Surrogate-model predictions

Formula; Theory; Remark; Interfacial work of separation [J m⁻²]
copper(001)/strontium fluoride (110) (fluorite type) stack; ML-predicted r2SCAN+rVV10; this method failed a lab check: a work of adhesion's change between two substrates; 0.44
zirconium dihydride (101)/tantalum nitride (101̄0) (P6̄2m); ML-predicted r2SCAN+rVV10; -; 3.38
Pm-3m LiTl(100) on P4/mbm YB4(001); ML-predicted r2SCAN+rVV10; -; 2.96
potassium(110)/yttrium orthoaluminate (001) (orthorhombic perovskite type) stack; ML-predicted r2SCAN+rVV10; this method failed a lab check: a work of adhesion's change between two substrates; 0.57